Estimated by a model fitted to DFT

ML-estimated r2SCAN+rVV10 gives YPt2 (111)/NdMg2 (111) a work of separation of 3.1 J/m².
ML-estimated r2SCAN+rVV10 predicts that I4/mmm MoSi2(110) on R32 Ni3S2(01-12) has a work of separation of 3.2 J/m².
ML-estimated r2SCAN+rVV10 gives the Pt3Sn (111)/CaCO3 (10−14) interface (remark: this method failed a lab check: a work of adhesion's change between two substrates) a work of separation of 0.7 J/m².
ML-estimated r2SCAN+rVV10 gives SrSe (100)/CaHI (001) a work of separation of 0.2 J/m².
ML-estimated r2SCAN+rVV10 gives P-3m1 Ta2C(0001) on P2/c InTaO4(110) (remark: this method failed a lab check: work of separation) a work of separation of 2.7 J/m².
ML-estimated r2SCAN+rVV10 predicts that LiBr (100)/Sr3V2O8 (01-12) has a work of separation of 0.7 J/m².
ML-estimated r2SCAN+rVV10 gives LaCu2 (10-11)/WS2 (0001) (remark: this method failed a lab check: work of separation) a work of separation of 1 J/m².
ML-estimated r2SCAN+rVV10 predicts that DyH2 (111)/YCuO2 (11-20) (remark: this method failed a lab check: work of separation) has a work of separation of 1.4 J/m².
ML-estimated r2SCAN+rVV10 gives TmIn3 (100)/TbAs (100) a work of separation of 1.4 J/m².
ML-estimated r2SCAN+rVV10 predicts that Sc2C (01-11)/CaBr2 (100) (remark: this method failed a lab check: work of separation) has a work of separation of 0.4 J/m².
ML-estimated r2SCAN+rVV10 gives Cmmm Nb5B6(010) on C2 Ni5Ge3(100) a work of separation of 4.9 J/m².
ML-estimated r2SCAN+rVV10 gives FeRh (110)/CsF (100) (remark: this method failed a lab check: work of separation) a work of separation of 0.8 J/m².
ML-estimated r2SCAN+rVV10 gives NbTe4 (111)/SiC2N4 (111) (remark: this method failed a lab check: work of separation) a work of separation of 0.8 J/m².
ML-estimated r2SCAN+rVV10 gives Rb2P3 (111)/Bi4O7 (010) a work of separation of 1 J/m².
ML-estimated r2SCAN+rVV10 predicts that Cu (111)/Ge2Sb2Te5 (0001) (remark: this method failed a lab check: work of separation) has a work of separation of 1.1 J/m².
ML-estimated r2SCAN+rVV10 predicts that P63/mmc Er(10-11) on I4/mmm NbGa3(101) has a work of separation of 3.2 J/m².
ML-estimated r2SCAN+rVV10 gives P6/mmm YCo5(10-10) on Pm-3m HfRu(110) a work of separation of 4.3 J/m².
ML-estimated r2SCAN+rVV10 predicts that ZnAl2S4 (110)/tetragonal ZrO2 (100) has a work of separation of 0.8 J/m².
ML-estimated r2SCAN+rVV10 predicts that Cu15Si4 (100)/Ti3AlC (100) has a work of separation of 3.1 J/m².
ML-estimated r2SCAN+rVV10 predicts that Os(0001) on KCl(001) (rock salt structure) (remark: this method failed a lab check: a work of adhesion's change between two substrates) has a work of separation of 0.4 J/m².
ML-estimated r2SCAN+rVV10 predicts that Fd-3m HfMo2(110) on P63/mmc Mg(10-10) has a work of separation of 2.7 J/m².
ML-estimated r2SCAN+rVV10 predicts that Pnma PdSi(101) on P42/mnm MoO2(100) has a work of separation of 1.1 J/m².
ML-estimated r2SCAN+rVV10 predicts that the Pt (111)/Hf-ended HfB2 (0001) interface (remark: this method has passed no lab check, and failed one on pairs that react) has a work of separation of 6.3 J/m².
ML-estimated r2SCAN+rVV10 predicts that P6/mmm LaZn5(11-21) on F-43m SiC(100) (remark: this method failed a lab check: work of separation) has a work of separation of 3.8 J/m².
ML-estimated r2SCAN+rVV10 gives Ni3Sn4 (100)/Cu3Au (100) a work of separation of 2.9 J/m².
ML-estimated r2SCAN+rVV10 gives CoSi (100)/bcc W (100) a work of separation of 5.2 J/m².
ML-estimated r2SCAN+rVV10 gives YPtSb (100)/YF3 (010) a work of separation of 0.6 J/m².
ML-estimated r2SCAN+rVV10 gives TiN (100)/NdGa2 (0001) a work of separation of 1.7 J/m².
ML-estimated r2SCAN+rVV10 predicts that Cmcm CrB(010) on C2/m CuAl(11-2) has a work of separation of 3.9 J/m².
ML-estimated r2SCAN+rVV10 predicts that Mg (10-10)/Cu3Al (100) has a work of separation of 2 J/m².
ML-estimated r2SCAN+rVV10 gives CaO (100)/HgCdTe2 (001) [zincblende (100)] a work of separation of 0.4 J/m².
ML-estimated r2SCAN+rVV10 gives ZrN (100)/Ni3Se2 (01-12) a work of separation of 1.2 J/m².